# Properties predicted by machine learning for materials that may not exist

We ran ML-r2SCAN on a neutral missing Dy atom (V_Dy) in TlDy3Te2 [Immm] (Dy-rich conditions) and found that its defect formation energy is 2.20 eV.
We ran ML-r2SCAN+rVV10 with HSE06 band edges on matlockite-type PbBrF(001) with a tetragonal PbTiO3(100) overlayer and found that its valence band offset (PbTiO3 relative to PbBrF) is 2.08 eV.
When an InGaSeO6(10-14) slab [R32] (from the bulk band edges) is calculated with ML-HSE06, the E_vac − E_VBM is 9.12 eV.
We ran ML-HSE06 on CrV3O6 [C2/m] and found that its estimated energy band gap is 1.82 eV.
When I4/mmm TiAl3(001) on P-4m2 HgCdTe2(001) [zincblende (100)] is calculated with ML-r2SCAN+rVV10 with HSE06 band edges (remark: this method failed a lab check), the barrier height Φ_Bn is -0.34 eV.
We ran ML-r2SCAN+rVV10 with HSE06 band edges on rhombohedral AlF3(01-12) contacted by cubic Ta3Al2C(100) (remark: this method failed a lab check) and found that its barrier height Φ_Bn is 2.95 eV.
When a-SiO2/a-HfO2 (oxide layer: 50% Dy + 50% Nd) is calculated with ML-r2SCAN (remark: a learned potential made the glass; this method failed a lab check; the HfO2 is largely crystalline), the ΔVt is -0.495 V.
We ran ML-r2SCAN+rVV10 on HgAl4P4Se [R3m] and found that its heat of formation is -0.63 eV per atom.
We ran ML-r2SCAN+rVV10 on cubic CoGa(110)/cubic BaSnO3(110) (remark: this method failed a lab check) and found that its work of separation is 1.51 J m⁻².
We ran ML-HSE06 + SOC on In0.25Ga0.75As0.6875Sb0.3125/InAsP (P fraction 0.8125) (substrate: InP(001)) (remark: this method failed a lab check) and found that its conduction band offset (InAs0.1875P0.8125 relative to In0.25Ga0.75As0.6875Sb0.3125) is 0.01 eV.
When potassium manganese trichloride [P6_3/mmc] is calculated with ML-r2SCAN+U+rVV10 and HSE06, the high-frequency dielectric constant ε_∞ is 2.83.
When In0.5625Ga0.4375As/In0.25Al0.75As on Al0.125Ga0.875Sb(001) is calculated with ML-HSE06 + SOC (remark: this method failed a lab check), the valence band offset (In0.5625Ga0.4375As relative to In0.25Al0.75As) is 0.27 eV.
We ran ML-r2SCAN on Rb2SrTe3O12 [P-1] and found that its CBM effective mass is 0.67 m0.
When Hf19.3Zr10.9Al4.9O59N5.8 glass is calculated with ML-r2SCAN+rVV10 (remark: a learned potential made the glass), the formation energy relative to the pure elements is -3.44 eV per atom.
We ran ML-r2SCAN on Co3Ir on amorphous ZrO2 (remark: a learned potential made the glass) and found that its ideal work of separation with unrelaxed surfaces is 2.12 J m⁻².
When LiBa2Co2N3 [C2/c] is calculated with ML-HSE06, the high-frequency dielectric constant ε_∞ is 7.22.
When Ca4PtO6 [R-3c] is calculated with ML-r2SCAN, the effective hole mass is 2.35 m0.
When Si/MgS (substrate: Si0.4375Ge0.5625(001)) is calculated with ML-HSE06 + SOC (remark: this method failed a lab check), the valence band offset (Si relative to MgS) is 2.21 eV.
When an YbBe2Te4(101) slab [Pnma] is calculated with ML-r2SCAN, the surface energy per unit area is 0.32 J m⁻².
When In0.25Al0.125Ga0.625As/AlP (substrate: GaAs(001)) is calculated with ML-HSE06 + SOC (remark: this method failed a lab check), the conduction band offset (AlP relative to In0.25Al0.125Ga0.625As) is -0.23 eV.
We ran ML-r2SCAN on V12Co3Ni [Pmmm] and found that its Drude plasma frequency is 2.71 eV.
When a Zr5Al3(100) slab [I4/mcm] is calculated with ML-r2SCAN, the WF is 3.72 eV.
When N on O's site in In2MoO4(TeO3)2 [P21/c] is calculated with ML-DD-RSH-CAM (remark: further charges may be stable), the ε(0/-) − E_v is 2.15 eV.
We ran ML-r2SCAN+U on Cu3V4O12 [Im-3] and found that its elastic shear modulus is 126 GPa.
When rhombohedral PdCoO2(01-15)/orthorhombic SrBi2Ta2O9(100) is calculated with ML-r2SCAN+rVV10 (remark: this method failed a lab check), the work of separation is 1.65 J m⁻².
When NbN on ZnO(0001) is calculated with ML-r2SCAN, the interfacial energy is -1.77 J m⁻².
We ran ML-r2SCAN on the (0001) surface of Ir5B4 [P63/mmc] and found that its WF is 5.15 eV.
We ran ML-RPBE on a lanthanum scandium oxide(100) slab [Pnma] and found that its RPBE-calculated nitrogen adsorption energy ΔE_N* is 1.91 eV.
We ran ML-r2SCAN+rVV10 on a Ba5P4(010) slab [Pnma] (from the bulk band edges) and found that its E_vac − E_VBM is 4.04 eV.
We ran ML-r2SCAN+rVV10 on Rb2LiRuCl6 [P-3m1] and found that its CBM effective mass is 9.6 m0.
We ran an ML model of a dielectric-dependent hybrid + SOC on SrHf0.75Ti0.25O3/Ba0.5Sr0.5HfO3 (substrate: PbZrO3(001)) (remark: this method failed a lab check) and found that its conduction band offset (Ba0.5Sr0.5HfO3 relative to SrHf0.75Ti0.25O3) is 1.04 eV.
We ran an ML model of a dielectric-dependent hybrid + SOC on PbSn0.75Ti0.25O3/BiGa0.5Y0.5O3 (substrate: Ba0.5Pb0.5TiO3(001)) (remark: this method failed a lab check) and found that its conduction band offset (BiGa0.5Y0.5O3 relative to PbSn0.75Ti0.25O3) is 0.56 eV.